Machine-learning estimates, not calculations

When Pm-3n Mo3Ga(111) on Fm-3m Rb2TeCl6(111) is calculated with ML-r2SCAN+rVV10 (remark: this method failed a lab check: work of separation), the work of interfacial separation is 1.61 J/m².

We ran ML-r2SCAN+rVV10 on R-3m YOF(01-12) grown on P4_12_12 TeO2(110) and found that its work of interfacial separation is 0.64 J/m².

We ran ML-r2SCAN+rVV10 on P4/mmm PdHg(110) on Cmcm CrB(021) and found that its work of interfacial separation is 3.07 J/m².

When Pnma GeSe(100) grown on I4/mmm BaO2(001) is calculated with ML-r2SCAN+rVV10, the work of interfacial separation is 0.43 J/m².

We ran ML-r2SCAN+rVV10 on Fe(110) on top of YB-terminated YB2(11−21) (remark: this method has passed no lab check, and failed one on pairs that react) and found that its work of separation (WoS) is 4.1 J/m².

We ran ML-r2SCAN+rVV10 on Fm-3m LaTe(100) on Im-3m Nb(100) and found that its work of interfacial separation is 2.12 J/m².

We ran ML-r2SCAN+rVV10 on R-3m CdCl2(0001) grown on F-43m AlP(111)A and found that its work of interfacial separation is 0.4 J/m².

We ran ML-r2SCAN+rVV10 on Pnma Cr3C2(001) grown on Fm-3m BaO(100) (remark: this method failed a lab check: work of separation) and found that its work of interfacial separation is 1.2 J/m².

When Cu(001) on top of Sc-terminated ScB2(11−21) is calculated with ML-r2SCAN+rVV10 (remark: this method has passed no lab check, and failed one on pairs that react), the work of separation (WoS) is 2.98 J/m².

We ran ML-r2SCAN+rVV10 on P6_3/mmc AuSn(0001) grown on R-3m Ge4As2Te7(0001) (remark: this method failed a lab check: work of separation) and found that its work of interfacial separation is 1.05 J/m².

We ran ML-r2SCAN+rVV10 on Fm-3m LuS(100) grown on Im-3m Li(100) and found that its work of interfacial separation is 0.92 J/m².

When Cmcm Nb2B3(111) grown on Im-3m Mo(110) is calculated with ML-r2SCAN+rVV10, the work of interfacial separation is 4.44 J/m².